Output of a DFT surrogate for known or invented materials (not calculations):

When Co(0001) bonded to ThO₂(110) (fluorite structure) is calculated with ML-r2SCAN+rVV10 with HSE06 band edges, the electron barrier is 3.0 eV.

We ran ML-r2SCAN+rVV10 with HSE06 band edges on Bi(0001) bonded to La-terminated La₂SiO₅(010) (X1 oxyorthosilicate structure) and found that its electron barrier is 2.9 eV.

We ran ML-r2SCAN+rVV10 with HSE06 band edges on Sn(100) bonded to YF₃(001) (β-YF3 structure) and found that its electron barrier is 4.4 eV.

We ran ML-r2SCAN+rVV10 with HSE06 band edges on W(110) on Ga2O3(100) (β-gallia structure) and found that its electron barrier is 0.3 eV.

When Pb(111) bonded to HfSiO₄(101) (zircon structure) is calculated with ML-r2SCAN+rVV10 with HSE06 band edges, the electron barrier is 3.6 eV.

When Os(0001) bonded to CdF₂(111) (fluorite structure) is calculated with ML-r2SCAN+rVV10 with HSE06 band edges, the electron barrier is 0.7 eV.

We ran ML-r2SCAN+rVV10 with HSE06 band edges on Pb(111) on TiO2(001) (brookite structure) and found that its electron barrier is 0.4 eV.

When La(111) bonded to LiTaO₃(101̄0) (lithium niobate structure) is calculated with ML-r2SCAN+rVV10 with HSE06 band edges, the electron barrier is 0.6 eV.

We ran ML-r2SCAN+rVV10 with HSE06 band edges on Pt(001) bonded to SnO₂(100) (rutile structure) and found that its electron barrier is 0.2 eV.

When Cr(110) bonded to LiF(110) (rock salt structure) is calculated with ML-r2SCAN+rVV10 with HSE06 band edges, the electron barrier is 5.2 eV.

We ran ML-r2SCAN+rVV10 with HSE06 band edges on Mo(110) bonded to NaF(001) (rock salt structure) and found that its electron barrier is 3.3 eV.

When Pd(111) bonded to SnO₂(110) (rutile structure) is calculated with ML-r2SCAN+rVV10 with HSE06 band edges, the electron barrier is 0.2 eV.

When RuAl(110) on SnO2(110) (rutile structure) is calculated with ML-r2SCAN+rVV10 with HSE06 band edges, the electron barrier is -0.2 eV.

We ran ML-r2SCAN+rVV10 with HSE06 band edges on Ti(0001) bonded to BaO(110) (rock salt structure) and found that its electron barrier is -0.2 eV.

When Co(0001) on Sb2O3(100) (valentinite structure) is calculated with ML-r2SCAN+rVV10 with HSE06 band edges, the electron barrier is 1.2 eV.

When CuAu(101) bonded to Li-terminated LiAlO₂(101) (γ-LiAlO2 structure) is calculated with ML-r2SCAN+rVV10 with HSE06 band edges, the electron barrier is 3.2 eV.

When Ni(111) bonded to BaF₂(110) (fluorite structure) is calculated with ML-r2SCAN+rVV10 with HSE06 band edges, the electron barrier is 3.7 eV.

When Sc(0001) bonded to AlF₃(011̄2) (rhombohedral trifluoride structure) is calculated with ML-r2SCAN+rVV10 with HSE06 band edges, the electron barrier is 2.6 eV.

When Cu₃Au(111) bonded to KBr(110) (rock salt structure) is calculated with ML-r2SCAN+rVV10 with HSE06 band edges, the electron barrier is 2.5 eV.

When In(101) bonded to C(001) (diamond structure) is calculated with ML-r2SCAN+rVV10 with HSE06 band edges, the electron barrier is 4.4 eV.

When Sb(0001) on LaScO3(010) (orthorhombic perovskite structure) is calculated with ML-r2SCAN+rVV10 with HSE06 band edges, the electron barrier is 2.9 eV.

We ran ML-r2SCAN+rVV10 with HSE06 band edges on Pb(111) bonded to KBr(110) (rock salt structure) and found that its electron barrier is 2.4 eV.

When NiAl(110) bonded to BeO(112̄0) (wurtzite structure) is calculated with ML-r2SCAN+rVV10 with HSE06 band edges, the electron barrier is 5.0 eV.

When Os(0001) bonded to LiCl(001) (rock salt structure) is calculated with ML-r2SCAN+rVV10 with HSE06 band edges, the electron barrier is 4.3 eV.